README: all listed values are machine-learned estimates of what the stated method would give and should not be cited as calculations or measurements. Some random noise has been added.

If you need the pair binding energy (neutral defects, > 0 is attractive) for a Ru–Cu defect pair (Ru_Ge–Cuᵢ) in diamond-cubic Ge, estimated HSE06 gives 1.7 eV.
Turning to the complex formed by a substitutional gallium impurity at the germanium site and the tungsten interstitial in zinc-blende SiGe (F-43m, ordered arrangement of the alloy atoms), the estimated HSE06 E<sub>b</sub> (> 0 is attractive) for neutral pair from neutral constituents amounts to 1.2 eV.
When a complex of a substitutional Al impurity and an interstitial vanadium atom in diamond cubic Si is treated with estimated HSE06, the binding energy (neutral defects, isolated defects minus complex) is 1.62 eV.
Result for N on Ge's site next to Zn on Ge's site in diamond-cubic Ge (Fd-3m), estimated HSE06 level, complex binding energy (neutral pair from neutral constituents, > 0 is attractive): 1.7 eV.
Result for Ru_i-B_i in diamond cubic Si (No. 227), estimated HSE06 level, association energy (isolated defects minus complex) for neutral defects: 1.9 eV.
